Pt<sub>32</sub>Mn<sub>8</sub>TiTa<sub>3</sub> [I4/mmm]
functional: ML-DFT (PBEsol)
ρ(300 K): 26.7 uOhm cm